HfW on amorphous HfO2 | ML-r2SCAN (remark: a learned potential made the glass; this method failed a lab check) | effective metal work function 3.55 eV
Ru3Be–a-HfSiO4 interface | ML-r2SCAN (remark: a learned potential made the glass; this method failed a lab check) | effective metal work function 4.54 eV
AuGa–a-HfO2 interface | ML-r2SCAN (remark: a learned potential made the glass; this method failed a lab check) | effective metal work function 4.02 eV
largely disordered WY–a-Al2O3 interface | ML-r2SCAN (remark: a learned potential made the glass; this method failed a lab check) | effective metal work function 3.32 eV
crystalline AgVN2–a-HfSiO4 interface | ML-r2SCAN (remark: a learned potential made the glass; this method failed a lab check) | effective metal work function 4.50 eV
Cd3Ga on amorphous HfO2 | ML-r2SCAN (remark: a learned potential made the glass; this method failed a lab check) | effective metal work function 3.82 eV
crystalline W3ZrC4–a-ZrO2 interface, with 7 O/nm² at the interface | ML-r2SCAN (remark: a learned potential made the glass; this method failed a lab check) | effective metal work function 4.02 eV
TiY on amorphous ZrO2 | ML-r2SCAN (remark: a learned potential made the glass; this method failed a lab check) | effective metal work function 3.58 eV
Mg3Ca–a-HfSiO4 interface, with 7 O/nm² at the interface | ML-r2SCAN (remark: a learned potential made the glass; this method failed a lab check) | effective metal work function 3.62 eV
Hf3Ga–a-HfO2 interface | ML-r2SCAN (remark: a learned potential made the glass; this method failed a lab check) | effective metal work function 3.51 eV
Cu3Al on amorphous ZrO2 | ML-r2SCAN (remark: a learned potential made the glass; this method failed a lab check) | effective metal work function 3.96 eV
GaAl on amorphous HfSiO4 | ML-r2SCAN (remark: a learned potential made the glass; this method failed a lab check) | effective metal work function 4.07 eV
crystalline HfC–a-HfSiO4 interface | ML-r2SCAN (remark: a learned potential made the glass; this method failed a lab check) | effective metal work function 4.71 eV
V3Pd–a-SiO2 interface | ML-r2SCAN (remark: a learned potential made the glass; this method failed a lab check) | effective metal work function 4.17 eV
crystalline Mo3Ta–a-HfSiO4 interface, with 2 O/nm² at the interface | ML-r2SCAN (remark: a learned potential made the glass; this method failed a lab check) | effective metal work function 4.28 eV
Tc3Ni on amorphous HfSiO4 with 4.5 O/nm² between them | ML-r2SCAN (remark: a learned potential made the glass; this method failed a lab check) | effective metal work function 5.02 eV